Machine-learning estimates for materials that may not exist (not first-principles results)

C13H9SrPO4 (C2/c, #15) by ML-r2SCAN+rVV10 shifted to the HSE06 gap → refractive index n (λ → ∞) 1.76
CrNa3F6 (P21/c, #14) by ML-r2SCAN shifted to the HSE06 gap → refractive index n (λ → ∞) 1.422
CuLaSe4 (P-1, #2) by ML-r2SCAN+rVV10 shifted to the HSE06 gap → refractive index n (λ → ∞) 3.03
CoCuPt4O10 (P2) by ML-r2SCAN shifted to the HSE06 gap → refractive index n (λ → ∞) 2.88
CsBr (Fm-3m, #225) by ML-r2SCAN+rVV10 shifted to the HSE06 gap → refractive index n (λ → ∞) 1.61
CaSnI4 (C2/m) by ML-r2SCAN+rVV10 shifted to the HSE06 gap → refractive index n (λ → ∞) 2.28
MnCaTl2Cl6 (R-3, #148) by ML-r2SCAN+U+rVV10 shifted to the HSE06 gap → refractive index n (λ → ∞) 1.88
AuKCsCl6 (Pmn21, #31) by ML-r2SCAN shifted to the HSE06 gap → refractive index n (λ → ∞) 2.00
Po26H42Br4N4O (P1, #1) by ML-r2SCAN+rVV10 shifted to the HSE06 gap → refractive index n (λ → ∞) 2.80
EuK3Sb2O6 (P-3m1, #164) by ML-r2SCAN shifted to the HSE06 gap → refractive index n (λ → ∞) 1.82
C15H14BrNO3 (P-1, #2) by ML-r2SCAN+rVV10 shifted to the HSE06 gap → refractive index n (λ → ∞) 1.80
InBiRaS4 (P21/m, #11) by ML-r2SCAN+rVV10 shifted to the HSE06 gap → refractive index n (λ → ∞) 2.60